Surrogate-model predictions

crystal & symmetry & case & functional & result \\
\hline
3C-SiC & F-43m & Mo_C-Cl_i complex & surrogate HSE06 & binding energy of the pair in charge state +1 1.07 eV \\
alpha-GaN & - & Ti at a site normally held by Ga paired with C substituting for N at nearest-neighbour distance & surrogate HSE06 & binding energy at E_F = mid-gap 0.75 eV \\
2H-AlN & - & B substituting for Al adjacent to the K_i defect & estimated HSE06 & association energy for B_Al(0) + K_i(+1) → B_Al–K_i(+1) 0.49 eV \\
diamond cubic Si & Fd-3m & C_Si-Mn_i complex & estimated HSE06 & pair binding energy at total charge +2 -0.09 eV \\